Estimates from a network trained on simulations for possibly hypothetical materials:

We ran ML-r2SCAN+rVV10 on BeNb$_3$Sn$_3$F$_{20}$ [Immm] (remark: without LO-TO splitting) and found that its highest zone-center phonon frequency is 757 cm⁻¹.